Approximate values from a learned model for real and hypothetical materials (not simulated directly):

[ML-DFT-HSE06] Ra2MgSc2Ag2O9 in I4/mmm: high-frequency dielectric constant ε∞ = 5.24